A fitted model's guesses for possibly hypothetical materials (not calculations)

formula  space group  system  functional  ionization potential (IP) [eV]
CuSeO₄(1 1 0) surface  No. 13  from the bulk band edges  ML-HSE06  9.25
PtHfO4  Pmn21  (110) surface, from the bulk band edges  ML-HSE06  7.98
YAl₃C₃(10-11) surface  No. 194  from the bulk band edges  ML-r²SCAN  3.70
Rh4Ge3O12  I-43d  (110) surface, from the bulk band edges  ML-r²SCAN  6.44
Cu₂Hf₃O₈(1 0 1) surface  No. 12  from the bulk band edges  ML-HSE06  7.65
Ca₃Al₃SbSi₂O₁₄(10-10) surface  No. 150  from the bulk band edges  ML-r2SCAN+U  8.11
RbNaTiO₃(1 0 -1) surface  No. 15  from the bulk band edges  ML-HSE06  6.02
Ba₃Si₂Se₂(0 1 0) surface  No. 11  from the bulk band edges  ML-r²SCAN  3.30